ML estimates for possibly hypothetical materials (not simulated directly).

ML-DFT-r2SCAN run on a-Hf₁₇Te₁₆Se₆₇ (remark: a learned potential made the glass) finished: static dielectric constant = 17.3
ML-DFT-r2SCAN run on Sr₂LaYCu₂N₄ (#62) finished: formation energy = -0.94 eV per atom
ML-r2SCAN+rVV10 run on a-Ge₂₇Te₆₈Se₅ (remark: a learned potential made the glass) finished: formation energy = 0.05 eV/atom
ML-DFT-r2SCAN run on Lu₂MoN₃ (#12), (0 1 0) surface finished: work function = 2.67 eV
ML-HSE06+SOC run on interface of In₀.₆₈₇₅Al₀.₀₆₂₅Ga₀.₂₅P₀.₆₂₅Sb₀.₃₇₅ with Ga₀.₃₁₂₅In₀.₆₈₇₅As, (001) orientation, at the in-plane lattice constant of InAs₀.₆₈₇₅P₀.₃₁₂₅ (remark: this method failed a lab check) finished: electron barrier from the first layer into the second = -0.54 eV
ML-DFT-HSE06 run on Sr₂WO₄(O₂) (#14), (0 1 0) surface, from the bulk band edges finished: ionization energy = 7.13 eV
ML-r2SCAN with HSE06 band edges run on Hf–Ge (110) interface (remark: this method failed a lab check) finished: electron barrier = 0.54 eV
ML-DFT-r2SCAN run on BaSi2O5 (Cmce) finished: formation energy = -3.05 eV per atom
ML-DFT-r2SCAN run on V₅CoRu₆ (#65), (1 3 2) surface finished: work function = 4.61 eV
ML-DFT-r2SCAN run on ZrO₂ covered by Lu₃Tc, interfacial oxygen 7 nm⁻² (remark: a learned potential made the glass; this method failed a lab check) finished: effective work function = 3.47 eV
ML-DFT-r2SCAN run on HfO₂ covered by crystalline Zr₃Nb (remark: a learned potential made the glass) finished: unrelaxed work of separation = 3.83 J/m²
ML-DD-RSH-CAM run on barium ditelluride (#140), substitutional bromine impurity at the tellurium site (Br_{Te}) (remark: further charges may be stable) finished: transition level above valence band (0/-1) = 0.40 eV
ML-r2SCAN+rVV10 run on bilayer of KCl₂O₄F₇ (remark: this method failed a lab check) finished: work of separation = 0.191 J/m²
ML-RPBE run on Mg₂Bi₂₁Pd₁₅ (#167), (11-26) surface finished: adsorption energy of C by RPBE = 4.13 eV
ML-r2SCAN+rVV10 run on SnSiSe4 (I-42m) finished: shear modulus = 13.4 GPa
ML-DFT-r2SCAN run on Ca₂Zn₇F₁₈ (#2) finished: electronic permittivity = 2.33
ML-DFT-r2SCAN run on HfSiO₄ covered by Ba₃Al (remark: a learned potential made the glass; this method failed a lab check) finished: effective work function = 3.60 eV
ML-DFT-r2SCAN run on amorphous 83SiO₂·13.5Ta₂O₅·3.5Sc₂O₃ (remark: a learned potential made the glass) finished: formation energy = -2.96 eV/atom
ML-r2SCAN+rVV10 run on film of tetragonal Mn₂Au (001) on cubic antiperovskite K₃OI (100), lattice match 2 (remark: this method failed a lab check) finished: work of separation = 1.42 J/m²
ML-r2SCAN+rVV10 run on a-Si₀.₅₉Al₀.₄₁O₁.₅₁₄N₀.₁₈₇ (remark: a learned potential made the glass) finished: Young's modulus = 106 GPa
ML-r2SCAN+rVV10 run on amorphous La53Fe26Si21 oxide (remark: a learned potential made the glass) finished: density = 5.39 g/cm³
ML-r2SCAN+rVV10 run on Na₂KAs (#62), (1 0 0) surface finished: ionization energy = 2.20 eV
ML-DFT-HSE06 run on YBiSe3 (P21/m), Mn on Y's site (remark: further charges may be stable) finished: transition level above valence band (+1/0) = 0.01 eV
an ML model of the study of adsorption in HSE06+D4 (starting from r2SCAN+rVV10's structures) run on K₃Ca₃LaUN₆ (#146), (0001) surface finished: adsorption energy of S by HSE06+D4 = -1.86 eV
ML-r2SCAN with hybrid band edges run on interface between Zn₀.₉Hf₀.₁O₁.₁ and Ga₂AsP (remark: a learned potential made the glass; this method failed a lab check) finished: electron barrier = -0.64 eV
ML-r2SCAN+rVV10 run on film of trigonal ZrTe₂ (0001) on cubic Si (110) (remark: this method failed a lab check) finished: work of separation = 0.57 J/m²
ML-DFT-r2SCAN run on ZrO₂ covered by Ni₃Ru (remark: a learned potential made the glass) finished: unrelaxed work of separation = 1.98 J/m²
ML-DFT-r2SCAN run on Sr₆Ga₂N (#14) finished: formation energy = -0.44 eV per atom
ML-r2SCAN+rVV10 run on BaLaAgTe3 (Cmcm) finished: mean lattice thermal conductivity with one isotope of each element at 300 K by the Boltzmann equation in r2SCAN = 1.17 W/(m K)
ML-r2SCAN+rVV10 with HSE06 band edges run on PtN2S2 (C2/m), S vacancy (remark: further charges may be stable) finished: transition level above valence band (0/-1) = 1.91 eV
ML-HSE06+SOC run on interface of Ga₀.₇₅In₀.₂₅N with Al₀.₈₇₅In₀.₁₂₅N, (0001) orientation, at the in-plane lattice constant of Al₀.₂₅Ga₀.₇₅N (remark: this method failed a lab check) finished: hole barrier from the first layer into the second = 0.75 eV
ML-r2SCAN+rVV10 with HSE06 band edges run on CuZn (110) coating on MgTiO₃ (0001) finished: electron barrier = 1.99 eV